Estimated by a model fitted to DFT

Calculations on the HfSi (111) (FeB type)–Hf (0001) interface with ML-predicted r²SCAN+rVV10 (remark: this method has passed no lab check, and failed one on pairs that react) yield a work of separation of 3.61 J/m2.

With ML-predicted r²SCAN+rVV10, we obtain for a hexagonal LaZn5 (11-21)/orthorhombic TiSi (210) stack a work of separation of 2.36 J/m2.

Calculations on an orthorhombic FeAl3Si2 (100)/hexagonal Hf (10-10) stack with ML-predicted r²SCAN+rVV10 yield a work of separation of 3.69 J/m2.

Calculations on the SiC (11−20) (4H structure)–W (110) interface with ML-predicted r²SCAN+rVV10 (remark: this method failed its lab check) yield a work of separation of 4.27 J/m2.

Calculations on a cubic Ir3Ge7 (100)/cubic ThTe (100) stack with ML-predicted r²SCAN+rVV10 yield a work of separation of 3.57 J/m2.

With ML-predicted r²SCAN+rVV10, we obtain for I4/mmm NbPd3(112) on P4/mmm PdHg(110) a work of separation of 2.92 J/m2.

Calculations on a hexagonal ZnO (10-10)/cubic SrTe (100) stack with ML-predicted r²SCAN+rVV10 yield a work of separation of 0.89 J/m2.

Calculations on Fd-3m Bi2Ru2O7(100) on Cmcm BaPd(010) with ML-predicted r²SCAN+rVV10 yield a work of separation of 2.25 J/m2.

With ML-predicted r²SCAN+rVV10, we obtain for P63/mmc Os(0001) on R-3m SrNiF6(11-20) (remark: this method failed a lab check: work of separation) a work of separation of 2.06 J/m2.

With ML-predicted r²SCAN+rVV10, we obtain for a cubic HoTl (100)/cubic Yb (111) stack a work of separation of 2 J/m2.

With ML-predicted r²SCAN+rVV10, we obtain for a trigonal SrZn2As2 (10-11)/tetragonal ZnCN2 (110) stack a work of separation of 0.54 J/m2.

Calculations on the YF3 (001) (β-YF3 type)–Zn (0001) interface with ML-predicted r²SCAN+rVV10 (remark: this method failed a lab check: a work of adhesion's change between two substrates) yield a work of separation of 0.42 J/m2.

Calculations on a cubic MgPd (100)/cubic Ti3AlC (100) stack with ML-predicted r²SCAN+rVV10 yield a work of separation of 3.54 J/m2.

With ML-predicted r²SCAN+rVV10, we obtain for a trigonal Sb2Te (0001)/monoclinic Hf2Te (001) stack a work of separation of 0.65 J/m2.

With ML-predicted r²SCAN+rVV10, we obtain for the YAlO3 (100) (orthorhombic perovskite type)–Ti (0001) interface (remark: this method failed a lab check: a work of adhesion's change between two substrates) a work of separation of 2.5 J/m2.

Calculations on a cubic NdCd (100)/cubic ScRh3 (100) stack with ML-predicted r²SCAN+rVV10 yield a work of separation of 4.64 J/m2.

With ML-predicted r²SCAN+rVV10, we obtain for a cubic Rh2P (111)/cubic LaSb (100) stack a work of separation of 1.87 J/m2.

Calculations on P63/mmc YSF(0001) on Immm CsO(011) with ML-predicted r²SCAN+rVV10 yield a work of separation of 0.51 J/m2.

Calculations on a hexagonal Ru (10-10)/cubic LiZnP (110) stack with ML-predicted r²SCAN+rVV10 (remark: this method failed a lab check: work of separation) yield a work of separation of 2.73 J/m2.

With ML-predicted r²SCAN+rVV10, we obtain for a cubic ErSb (100)/cubic ZrIr3 (100) stack a work of separation of 3.22 J/m2.

Calculations on an orthorhombic NaMgF3 (001)/cubic ScNiSb (110) stack with ML-predicted r²SCAN+rVV10 yield a work of separation of 0.58 J/m2.

With ML-predicted r²SCAN+rVV10, we obtain for a tetragonal Pa (101)/cubic Au (100) stack a work of separation of 3.98 J/m2.

Calculations on a cubic NiSi2 (111)/tetragonal CuAlSe2 (101) stack with ML-predicted r²SCAN+rVV10 (remark: this method failed a lab check: work of separation) yield a work of separation of 1.1 J/m2.

With ML-predicted r²SCAN+rVV10, we obtain for a TiSi2 (001) (Fddd)/cubic NbO (110) stack a work of separation of 2.59 J/m2.

With ML-predicted r²SCAN+rVV10, we obtain for R-3 MnTiO3(0001) on R-3m LiRhO2(0001) a work of separation of 1.57 J/m2.

Calculations on a cubic Cs (110)/tetragonal CaZnF4 (001) stack with ML-predicted r²SCAN+rVV10 (remark: this method failed a lab check: work of separation) yield a work of separation of 0.51 J/m2.

With ML-predicted r²SCAN+rVV10, we obtain for a hexagonal ZrTe (10-10)/orthorhombic TaB (111) stack a work of separation of 1.39 J/m2.

Calculations on a cubic SmRh (110)/cubic PtIn2 (111) stack with ML-predicted r²SCAN+rVV10 yield a work of separation of 1.97 J/m2.

With ML-predicted r²SCAN+rVV10, we obtain for a cubic Co (110)/cubic Lu2Ti2O7 (110) stack (remark: this method failed a lab check: work of separation) a work of separation of 1.37 J/m2.

With ML-predicted r²SCAN+rVV10, we obtain for a trigonal NiTe2 (0001)/cubic RhSi (111) stack a work of separation of 2.06 J/m2.

Calculations on P42/mnm TaO2(100) on P-31c Ti3O(0001) with ML-predicted r²SCAN+rVV10 yield a work of separation of 4.1 J/m2.

With ML-predicted r²SCAN+rVV10, we obtain for R-3m Ca2PI(0001) on R-3m RbSmSe2(0001) a work of separation of 0.24 J/m2.